Approximate values from a learned model for known or invented materials

Formula	Theory	Remark	Work of separation (WoS) [J/m²]
N-terminated Ta₂N(0001) with an AgMg(110) overlayer	ML-r²SCAN+rVV10	this method failed a lab check	1.8
BaWO₄(001) with an Al₃Sc(111) overlayer	ML-r²SCAN+rVV10	this method failed a lab check	0.7
Sn-terminated Ti₂SnC(0001) with an In(101) overlayer	ML-r²SCAN+rVV10	this method failed a lab check	1.3
VSi₂(0001) with a Pd(001) overlayer	ML-r²SCAN+rVV10	this method failed a lab check	4.6
B-terminated ScB₂(0001) with a Hf(0001) overlayer	ML-r²SCAN+rVV10	this method failed a lab check	6.5
CaZrO₃(001) with a Tl(0001) overlayer	ML-r²SCAN+rVV10	this method failed a lab check	0.5
Pd₂Si(112̄1) with a NiAl(110) overlayer	ML-r²SCAN+rVV10	this method failed a lab check	3.0
CuAu(101) on MoN(10−10) (δ-MoN structure)	ML-r²SCAN+rVV10	this method failed a lab check	2.0